Surrogate-model predictions

[ML-predicted r²SCAN+rVV10] P4/mmm TiAlN2 (110) [rock salt (100)] on P6/mmm LaCu2 (10-11): ideal work of separation (W_sep) = 1.46 J/m²
[ML-predicted r²SCAN+rVV10] Fm-3m PtSn2 (110) on Fm-3m Pt (100): ideal work of separation (W_sep) = 3.17 J/m²
[ML-predicted r²SCAN+rVV10] Pm-3m SmRh (110) on P-31c Ti6O (10-10): ideal work of separation (W_sep) = 3.4 J/m²
[ML-predicted r²SCAN+rVV10] Fm-3m PaN (100) on Im-3m Li (111): ideal work of separation (W_sep) = 1.37 J/m²
[ML-predicted r²SCAN+rVV10] P-62m Pt2Ge (10-10) on Pm-3n Nb3Te (111): ideal work of separation (W_sep) = 4.33 J/m²
[ML-predicted r²SCAN+rVV10] P-3m1 La2O3 (01-11) on F-43m CuCl (100): ideal work of separation (W_sep) = 0.84 J/m²
[ML-predicted r²SCAN+rVV10] R3m GeTe(11-20) on I4/mmm Bi2O2Te(112): ideal work of separation (W_sep) = 0.53 J/m²
[ML-predicted r²SCAN+rVV10] I4/mcm Ni2B(110) on F-43m ZnTe(110) (remark: this method failed a lab check: work of separation): ideal work of separation (W_sep) = 2.04 J/m²
[ML-predicted r²SCAN+rVV10] P-6m2 WC(10-10) on Pnma Cr3C2(001): ideal work of separation (W_sep) = 6.28 J/m²
[ML-predicted r²SCAN+rVV10] Pm-3m ThRh3 (110) on Fm-3m Al (111): ideal work of separation (W_sep) = 4.73 J/m²
[ML-predicted r²SCAN+rVV10] P6_3/mmc InGaO3 (10-12) on R-3m YOF (0001): ideal work of separation (W_sep) = 1.13 J/m²
[ML-predicted r²SCAN+rVV10] Fe(110) on Mo2N(101) (anti-anatase structure) (remark: this method has passed no lab check, and failed one on pairs that react): separation work = 3.93 J/m²
[ML-predicted r²SCAN+rVV10] Pm-3m AuZn (110) on Fm-3m YH2 (111): ideal work of separation (W_sep) = 1.99 J/m²
[ML-predicted r²SCAN+rVV10] I4/mcm CuAl2 (101) on Cmcm HfGe2 (001): ideal work of separation (W_sep) = 2 J/m²
[ML-predicted r²SCAN+rVV10] Pt (111) coating on BeAl2O4 (100) (olivine type) (remark: this method failed a lab check: a work of adhesion's change between two substrates): separation work = 1.54 J/m²
[ML-predicted r²SCAN+rVV10] Pnma SrRuO3(010) on Pm-3m Ba3SnO(100): ideal work of separation (W_sep) = 3.37 J/m²